compound, symmetry, functional, result
InIr8Y3, R3m, ML-r2SCAN, unscreened plasma frequency 2.72 eV
Pt12Pd3In9Zn4, R-3, ML-r2SCAN, unscreened plasma frequency 4.30 eV
Ce2Pt8P, Amm2, "ML-r2SCAN, from the Fermi surface", mean plasma energy ħω_p 2.65 eV
Pt8In5LaCaSr3, Amm2, ML-r2SCAN, unscreened plasma frequency 3.58 eV
FeAu5, P-62m, ML-r2SCAN, unscreened plasma frequency 4.92 eV
Bi2MgPt4Sb, P2/m, ML-r2SCAN, unscreened plasma frequency 5.92 eV
PtLaNO, P4/nmm, ML-r2SCAN, unscreened plasma frequency 3.32 eV
MgLaSr, I4mm, ML-r2SCAN, unscreened plasma frequency 2.41 eV
Zr2Nb3Mo4, P-3m1, ML-r2SCAN, unscreened plasma frequency 5.51 eV
Pd6Zr2Mo3Ca, P3m1, ML-r2SCAN, unscreened plasma frequency 3.51 eV
Cr2V2Nb, R-3m, ML-r2SCAN, unscreened plasma frequency 4.46 eV
Al2Ti2N, R-3m, ML-r2SCAN, unscreened plasma frequency 4.02 eV
YTaNi2, P4/mmm, ML-r2SCAN, unscreened plasma frequency 4.29 eV
ZnNi5Mg2B2, P4/mbm, ML-r2SCAN, unscreened plasma frequency 3.96 eV
GaHf2Sb, P4/mmm, ML-r2SCAN, unscreened plasma frequency 4.71 eV
GaRu2Hf3, P4/mmm, ML-r2SCAN, unscreened plasma frequency 3.17 eV